Surrogate-model predictions

Compound	Symmetry	Case	Method	Remark	Result
hafnon, HfSiO4	-	C substituting for O paired with W on the Si sublattice at nearest-neighbour distance	surrogate HSE06	-	fixed-charge binding energy (q = +2) 1.45 eV
wurtzite GaN	-	zirconium at a gallium site beside oxygen at a nitrogen site	ML-HSE06	-	pair binding energy for a Fermi level at mid-gap -0.49 eV
zinc-blende GaSb	F-43m	nearest-neighbor pair of C at a Ga site and an As atom occupying a Ga site	ML-HSE06	shallow levels aren't counted	ε(0/-1) above the valence band maximum 0.68 eV
h-BN	P63/mmc	V_B vacancy beside Y replacing a B atom	ML-HSE06	-	binding energy (positive if they attract) (Y_B(0) + v_B(0) → Y_B–v_B(0)) 3.86 eV
HfO2	-	+3 state of P on O moving with a neighbouring V_O, polar orthorhombic	ML-estimated HSE06	-	migration barrier 1.69 eV
rutile SnO2	-	one N atom in place of a host O atom directly beside the N_O substitutional defect	surrogate HSE06	shallow levels aren't counted	charge transition level (+3/+2) below the conduction band minimum 1.44 eV
wurtzite ZnO	-	interstitial Ni adjacent to the P_O substitutional defect	ML-HSE06	shallow levels aren't counted	+2/+1 charge-state transition energy above the VBM 0.47 eV
Y3Al5O12	Ia-3d	+1 state of the interstitial In atom, garnet	estimated r2SCAN	-	hopping barrier for long-range diffusion 0.71 eV
wurtzite AlN	P63mc	Ca occupying one Al site with Mn occupying one Al site as its nearest neighbour	estimated HSE06	shallow levels aren't counted	transition level below conduction band (+2/+1) 5.5 eV
alpha-Al2O3	-	substitutional P on the Al sublattice beside a C_Al substitution	ML-predicted HSE06	-	fixed-charge binding energy for C_Al(-1) + P_Al(0) → C_Al–P_Al(-1) 2.86 eV
C	Fd-3m	complex of Be on the C site and an extra, interstitial Fe atom	ML-predicted HSE06	shallow levels aren't counted	transition level below conduction band (+2/+1) 5.04 eV
2H-MoS2	P63/mmc	Lu on Mo's site next to P on S's site	ML-HSE06	shallow levels aren't counted	thermodynamic charge transition level (0/-1) from the valence band 0.26 eV